Surrogate-model predictions

According to surrogate HSE06, a B–Sr defect pair (B_Hf–Sr_Hf) in m-hafnium dioxide (remark: shallow levels aren't counted) has a transition level above valence band (-1/-3) of 2 eV. At the estimated HSE06 level, a Zr–Cu defect pair (Zr_Al–Cu_i) in alpha-aluminium oxide shows a binding energy (positive if they attract) (between neutral defects) of 2.14 eV. According to surrogate HSE06, a Cl–Cl defect pair (Cl_C–Cl_C) in 4H-silicon carbide in P63mc, #186 has a binding energy (positive if they attract) (Cl_C(+2) + Cl_C(+2) → Cl_C–Cl_C(+4)) of -0.75 eV.